# Neural-network predictions for real and hypothetical materials

With ML-r2SCAN+rVV10, we obtain for Th13O14Te12 (P4/nmm) a predicted Eg^dir of 0.67 eV. Calculations on Sr5Cu2O8 (Amm2) with ML-r2SCAN+U yield a transverse wave speed cT of 3.01 km s⁻¹. With ML-r2SCAN+rVV10 with HSE06 band edges, we obtain for hexagonal K3Bi (0001) covered by 4H-CdBr2 (0001) [4H polytype] a CBO (CdBr2 − K3Bi) of -0.26 eV. With ML-DFT-r2SCAN, we obtain for ScRu2Co2 (P1) a spin polarization at the Fermi level of -17 %. With ML-DFT-r2SCAN, we obtain for Ni6CoIr (P-6m2) an absorption cross section per particle volume (C_abs/V) for a small sphere immersed in water, 700 to 1350 nm of 3.19 μm²/μm³. With ML-DFT-r2SCAN, we obtain for Al8Ni5Pd5Pt8 (Immm) an ωp,max of 3.67 eV. Calculations on Ge2Ta2O9 (R-3c) with ML-r2SCAN shifted to the HSE06 gap yield a refractive index n (λ = 589 nm) of 2.07. Calculations on YAlAs4 (Pbam) with ML-DFT-r2SCAN yield a glass limit of κ_lat of 0.725 W/mK.